Machine-learning estimates, not calculations

{"compound": "4H-SiC", "space_group": "P63mc", "system": "Ga on C's site next to interstitial C", "method": "surrogate HSE06", "remark": "shallow levels aren't counted", "ε(+1/0) − Ev [eV]": 1.93}
{"compound": "α-quartz SiO2", "space_group": "P3221", "system": "interstitial H next to interstitial Na", "method": "ML-HSE06", "remark": "shallow levels aren't counted", "ε(+2/0) − Ev [eV]": 3.68}
{"compound": "ZrO₂", "space_group": "P2₁/c, #14", "system": "Crᵢ migration, monoclinic, +1 charge state", "method": "ML-estimated r²SCAN", "migration barrier [eV]": 2.63}
{"compound": "monoclinic HfO₂", "system": "B_{Hf}-Hᵢ associate", "method": "surrogate HSE06", "Eb for (B_{Hf}-Hᵢ)[−3] formed from B_{Hf}[−2] + Hᵢ[−1] (positive means attraction) [eV]": 0.69}
{"compound": "beta-Ga2O3", "space_group": "C2/m", "system": "Cu on Ga's site next to Si on O's site", "method": "ML-estimated HSE06", "remark": "shallow levels aren't counted", "ε(+2/+1) − Ev [eV]": 2.91}
{"compound": "Si", "system": "Hᵢ-Niᵢ associate", "method": "estimated HSE06", "remark": "shallow levels aren't counted", "ε(+1/−1) − Ev [eV]": 0.63}